compound & space group & case & functional & remark & result \\
\hline
(0 0 1) Ge$_{2}$Os$_{2}$Pr surface & #139 & - & ML-r2SCAN & - & surface energy 1.25 J/m² \\
a-Ge$_{13}$As$_{8}$Te$_{27}$Se$_{52}$ & - & - & ML-r2SCAN with HSE06's shift & a learned potential made the glass; this method failed a lab check & estimated Tauc gap 1.15 eV \\
AcAs$_{6}$K$_{3}$Se$_{12}$ & #147 & - & ML-r2SCAN and r2SCAN+rVV10 & - & static dielectric constant 10.9 \\
LaPd2ZnAl & P4/nmm & (001) surface & ML-RPBE & - & adsorption energy of N by RPBE -0.94 eV \\
a-(SiO$_{2}$)$_{0.947}$(Sc$_{2}$O$_{3}$)$_{0.053}$ & - & - & an ML model of a learned potential & - & density 2.27 g/cm³ \\
CeReB4Ir7 & P21212 & - & ML-r2SCAN & - & bulk modulus 295 GPa \\
Ge3OTe6 & R3 & temperature: 300 & ML-r2SCAN+rVV10 & - & mean lattice thermal conductivity with one isotope of each element at 300 K by the Boltzmann equation in r2SCAN 0.77 W/(m K) \\
Y4AlFe8As3 & P63/mmc & - & ML-r2SCAN & - & formation energy -0.50 eV per atom \\
amorphous In52As7Te41 & - & - & ML-r2SCAN & a learned potential made the glass & static dielectric constant 27.2 \\
Mn$_{2}$O$_{5}$Sr$_{2}$ & #55 & - & ML-HSE06 & - & electronic permittivity 4.78 \\
amorphous 33.1B$_{2}$O$_{3}$·52.9SiO$_{2}$·14Ta$_{2}$O$_{5}$ & - & - & ML-r2SCAN+rVV10 & a learned potential made the glass & formation energy -2.78 eV/atom \\
Ag$_{9}$Cd$_{3}$Sb & #187 & Sb hopping between interstitial positions, path: the easiest & ML-r2SCAN on a learned potential's paths & - & migration barrier 0.37 eV \\